| Compound | Symmetry | Theory | Drude plasma frequency [eV] |
|---|---|---|---|
| TiIr4Cd | F-43m, no. 216 | ML-r2SCAN | 3.7 |
| Ca3Ir2Sn4 | C2/m, no. 12 | ML-r2SCAN | 3.0 |
| Hf2ScRu3 | P4/mmm, no. 123 | ML-r2SCAN | 5.5 |
| ZnBiTe | P21/m, no. 11 | ML-r²SCAN+rVV10 | 2.2 |
| SrLa2Pt9 | R-3m | ML-r2SCAN | 3.1 |
| Ca4Y5In2Rh14 | P-4m2 | ML-r2SCAN | 3.7 |
| LaCa8Rh2 | C2/m, no. 12 | ML-r2SCAN | 2.1 |
| Ni3CuC | Pm-3m, no. 221 | ML-r2SCAN | 3.7 |
| MgPt5Ga | P4/mmm | ML-r2SCAN | 5.5 |
| Zn3Sn4B4P2Ru11 | P42/mnm, no. 136 | ML-r2SCAN | 2.6 |
| Y2RuGa3 | P63/mmc, no. 194 | ML-r2SCAN | 2.6 |
| Mg2Sc3Ti2MoPt8 | P212121 | ML-r2SCAN | 3.1 |
| Rh2CuSn | Fm-3m, no. 225 | ML-r2SCAN | 5.1 |
| Ti17Nb11Zn6Rh2 | P4mm, no. 99 | ML-r2SCAN | 3.0 |
| Ba6AgP2 | P-62c, no. 190 | ML-r2SCAN | 1.1 |
| Zr2TcBa | P4/mmm, no. 123 | ML-r2SCAN | 3.7 |
| Y6P2IrSb3 | Imm2, no. 44 | ML-r²SCAN+rVV10 | 1.9 |
| Y6MgAs2Te3 | C2/m, no. 12 | ML-r²SCAN+rVV10 | 2.4 |
| La5AlZn3Ir3Pd12 | P-3m1, no. 164 | ML-r2SCAN | 2.5 |
| Pb2Ga3Al4 | C2/m | ML-r2SCAN | 7.3 |
| SrCa5 | Amm2 | ML-r2SCAN | 2.9 |
| Ba4La3Nd4Al6Bi12 | Cmcm | ML-r²SCAN+rVV10 | 1.8 |
| Y4HfZn6W | I4/mmm, no. 139 | ML-r2SCAN | 2.6 |
| Cu2RuPd | Amm2, no. 38 | ML-r2SCAN | 4.2 |
| Y3ScAu3In2 | Amm2, no. 38 | ML-r2SCAN | 3.3 |
| Ru3Mn2Fe | P4/mmm, no. 123 | ML-r2SCAN | 4.2 |
| Ag4Al3 | P-1 | ML-r2SCAN | 6.5 |
| In2Sb3Bi | C2/m, no. 12 | ML-r2SCAN | 3.0 |
| Ca3Au8Sn | R3m, no. 160 | ML-r2SCAN | 3.2 |
| CrFe3 | R-3m, no. 166 | ML-r2SCAN | 3.7 |
| V3Ir8Rh4Au9 | Pmn21 | ML-r2SCAN | 3.4 |
| GaSn5Cl6 | C2/m, no. 12 | ML-r²SCAN+rVV10 | 2.5 |